At the ML-DFT (r2SCAN) level, ZrTaPd (space group P4/nmm) shows an estimated band gap with spin-orbit coupling of 0.00 eV.

According to ML-hybrid DFT (HSE06), orthorhombic La₄CoSb₂S₁₀ (space group Pbcm) has an estimated band gap with spin-orbit coupling of 1.50 eV.

According to ML-hybrid DFT (HSE06), orthorhombic CeHf₂TiO₈ (space group Cmmm) has an estimated band gap with spin-orbit coupling of 3.58 eV.

At the ML-hybrid DFT (HSE06) level, monoclinic As₁₄H₂₀N₂NaO₂Os (space group Cc) shows an estimated band gap with spin-orbit coupling of 1.88 eV.